Estimated by a model fitted to DFT

Task: estimate the ML-estimated r2SCAN+rVV10 result for Pbam Ru5Si3(010) on Pm-3m HoMg(100).
Answer: ideal work of separation 3.78 J/m2

Q: What does ML-estimated r2SCAN+rVV10 give for P4/mbm Nb3Si2(100) on Pm-3m MgPd(110)?
A: The ideal work of separation is 2.66 J/m2.

Q: What does ML-estimated r2SCAN+rVV10 give for a molybdenum phosphide (101̄0)/RbLuS₂(101̄1) junction (remark: this method failed a lab check: work of separation)?
A: The ideal work of separation is 0.33 J/m2.

Q: What does ML-estimated r2SCAN+rVV10 give for Mg(0001) on CdF2(111) (fluorite structure) (remark: this method failed a lab check: a work of adhesion's change between two substrates)?
A: The ideal work of separation is 1.69 J/m2.